Surrogate-model predictions

Calculations on trigonal YPtTe2 (#156) with ML-r2SCAN+rVV10 yield a shear modulus μ of 11 GPa.

With ML-DFT-r2SCAN, we obtain for tetragonal Os2GaGe2 (#116) a shear modulus μ of 87 GPa.